Estimates, from a fitted model

Each compound, then its ML-estimated enthalpy of formation [eV/at.]
GaBr5O14 -0.22
Ba3H9LiSr -0.62
KCu2Te2 -0.49
scandium sesquiselenide -1.9
Ca2SbFO4 -2.9
WCa2O5 -2.9
Sn2K6O5 -1.6
FeMnTi2 -0.27
HgLa3Br10Cl -2.0
YB3 -0.62
SnZrO4 -2.9
Ga3IrO7 -1.7
Pm-3n SnF3 -2.5
AlLiNi2 -0.41
CrK2S4 -1.0
Ta5Al3 -0.27